Output of a DFT surrogate for possibly hypothetical materials:

formula; symmetry; theory; remark; result
Sr0.5Pb0.5HfO3/SrSn0.75Ti0.25O3 on La0.5Y0.5ScO3(001); -; an ML model of a dielectric-dependent hybrid + spin-orbit coupling; this method failed a lab check; hole barrier from the first layer into the second 1.2 eV
La₂O₂Ti₃Ir₂; P-3m1; ML-r²SCAN+rVV10; -; bulk modulus 152 GPa